Machine-learning estimates, not calculations

I-42d CuGaS2(101) on P-4m2 InGaAs2(112) [zincblende (110)] was studied in ML-predicted r²SCAN+rVV10, where its work of separation equals 0.8 J/m².